Machine-learning estimates, not calculations

estimated HSE06 predicts that the Fe_Hf-Zn_Hf complex in Hf0.5Zr0.5O2 in hafnia's polar orthorhombic form, with Hf and Zr in alternate (001) planes has a binding energy of the pair in charge state -3 of -0.13 eV.